* amorphous SiO2/HfO2 with an oxide layer of 75% Th and 25% Sr: ML-r2SCAN meta-GGA (remark: a learned potential made the glass; this method failed a lab check; the HfO2 is largely crystalline) ΔVth -0.614 V
* amorphous Ge₀.₅La₀.₄₃Sc₀.₀₇O₁.₂₃N₀.₃₄₇: ML-r2SCAN meta-GGA (remark: a learned potential made the glass) formation energy per atom (ΔEf) -2.50 eV atom⁻¹
* Al₅C₃N(0001)/Si(100) interface, lattice match 3: ML-r2SCAN+rVV10 with HSE06 band edges Ev(film) - Ev(substrate) -1.09 eV
* Ca5Pt5Sb (P3m1): ML-r2SCAN meta-GGA compression modulus 74 GPa
* Si0.9375Sn0.0625/Si0.5Ge0.5 on GaAs(001): ML-HSE06 + spin-orbit coupling (remark: this method failed a lab check) Ev(first layer) - Ev(second layer) -0.17 eV
* monoclinic Na₄SnGeI₂Cl₆ (Pm, no. 6): ML-G0W0 with spin-orbit coupling predicted energy gap 3.74 eV
* V(110) on BaO-ended BaZrO3(001) (cubic perovskite structure): ML-r2SCAN+rVV10 (remark: this method failed a lab check) interfacial work of separation 1.21 J m-2
* amorphous Si72Ta20Ga8 oxynitride with 25% N: ML-r2SCAN+rVV10 (remark: a learned potential made the glass) formation energy per atom (E_form) -2.37 eV atom⁻¹